A fitted model's guesses for real and hypothetical materials (not first-principles results).

With ML-r2SCAN+rVV10 shifted to the HSE06 gap, we obtain for CuPuCl6 in C2/m a birefringence at a wavelength of 589 nm of 0.37.